A fitted model's guesses for real and hypothetical materials (not first-principles results)

FeMn2BP2O10 in P21/m, at 300 K | ML-r²SCAN+U | percentage of the inverse lifetime of heat-carrying phonons due to four-phonon collisions: 7.0
Cd4SSe3 in R3m, rhombohedral | ML-r²SCAN+rVV10 | vibrational Helmholtz free energy at 50 K: 23.5 meV atom⁻¹
Ca2TlCrBr8 (calcium thallium chromium bromide) in Cmmm, orthorhombic | ML-r²SCAN+U | ρ: 4.04 g/cm^3
V6LaNi in Pm-3 | ML-r2SCAN | saturation magnetic polarisation J_s: 0.036 T
PtO2(110) on top of KNO3(11-20) | ML-r²SCAN+rVV10 | shortest interfacial contact distance: 2.08 Å
FeSrAl11O19 (iron strontium aluminum oxide) in P63mc, hexagonal | ML-r²SCAN+U | m*_DOS,h: 5.0 m₀
HgZnO2 in P6522, at 300 K | ML-r2SCAN | LTC along the c-axis: 10.0 W/m-K
intermetallic CaTa11Al6Zn5 in R3m, rhombohedral | ML-r2SCAN | imaginary part of the interband dielectric function at 0.5 eV: 66